Ag2BiPtO6 [Fm-3m] by ML-r2SCAN => imaginary part of the interband dielectric function at 0.75 eV 10.3